W2O5 [No. 82], (110)-oriented surface by ML-r2SCAN -> energy of adsorption of CO (r²SCAN meta-GGA) -1.24 eV
Ag2ZnSiTe2Se2 [No. 5], (100)-oriented surface by an ML model of the study of adsorption in HSE06 (starting from r2SCAN+rVV10's structures) -> HSE06-calculated oxygen adsorption energy ΔE_O 1.23 eV
LiSnTe2 [No. 15], (010)-oriented surface by ML-r2SCAN -> E_ads(N) from r2SCAN 1.75 eV
As5CuB3 [No. 193], (10-10)-oriented surface by ML-RPBE -> E_ads(O) from RPBE 0.13 eV
Ca12PdRh [No. 166], (01-11)-oriented surface by ML-RPBE -> E_ads(C) from RPBE 2.52 eV
Cu6Si3Se [C2], (100) surface by ML-RPBE -> E_ads(H) from RPBE -0.08 eV
Tl5PbSi3 [No. 15], (201)-oriented surface by ML-RPBE -> ΔE_ads(CH3) at the RPBE level 0.89 eV
Ti2V4C5 [No. 10], (10-1)-oriented surface by an ML model of the study of adsorption in HSE06+D4 (starting from r2SCAN's structures) -> energy change on hydrogen adsorption using the HSE06 hybrid functional with Grimme's D4 dispersion -0.89 eV
TiW [No. 65], (001)-oriented surface by an ML model of the study of adsorption in HSE06 (starting from r2SCAN's structures) -> HSE06-calculated hydrogen adsorption energy ΔE_H -1.21 eV
Ag3Mo15S19 [No. 11], (100)-oriented surface by ML-RPBE -> ΔE_ads(CO) at the RPBE level -0.82 eV
HfNi4As2 [No. 136], (211)-oriented surface by ML-BEEF-vdW, on RPBE's structures -> adsorption energy ΔE_ads of HCOO calculated with the BEEF-vdW functional -2.30 eV
Pd4CuSb [P63/mmc], (10-11) surface by ML-RPBE -> ΔE_ads(OH) at the RPBE level 0.53 eV
ScHf6VGe16 [No. 5], (10-2)-oriented surface by ML-RPBE -> ΔE_ads(CO) at the RPBE level -1.29 eV
Y2PdAgGa4 [No. 38], (001)-oriented surface by an ML model of the study of adsorption in HSE06+D4 (starting from r2SCAN's structures) -> E_ads of CO (HSE06+D4) -1.48 eV
TiCo5 [No. 65], (131)-oriented surface by ML-RPBE -> ΔE_ads(CH3) at the RPBE level 0.45 eV
MnBr [No. 166], (01-12)-oriented surface by ML-r2SCAN -> energy of adsorption of OOH (r²SCAN meta-GGA) 3.85 eV
TiCo3B2 [P6/mmm], (10-10) surface by ML-r2SCAN -> E_ads(H) from r2SCAN -1.11 eV
VS [No. 194], (10-10)-oriented surface by ML-RPBE -> ΔE_ads(OH) at the RPBE level -0.63 eV
La3Er2Fe3Si5 [No. 99], (001)-oriented surface by an ML model of the study of adsorption in HSE06+D4 (starting from r2SCAN's structures) -> energy change on sulfur adsorption using the HSE06 hybrid functional with Grimme's D4 dispersion -3.06 eV
CaPt10Fe18Zn3 [No. 123], (111)-oriented surface by ML-RPBE -> ΔE_ads(OH) at the RPBE level -0.90 eV
TaBeB [No. 187], (10-11)-oriented surface by an ML model of the study of adsorption in HSE06 (starting from r2SCAN+rVV10's structures) -> HSE06-calculated hydrogen adsorption energy ΔE_H -1.26 eV
V2Si2Pd3C2 [No. 39], (311)-oriented surface by ML-r2SCAN -> E_ads(H) from r2SCAN -0.64 eV
Mn4IrCu3 [P4mm], (001) surface by an ML model of the study of adsorption in HSE06+D4 (starting from r2SCAN's structures) -> E_ads of CO (HSE06+D4) -1.75 eV
Rh3SiNi4 [I4/mmm], (100) surface by an ML model of the study of adsorption in HSE06+D4 (starting from r2SCAN's structures) -> E_ads of CH3 (HSE06+D4) 0.24 eV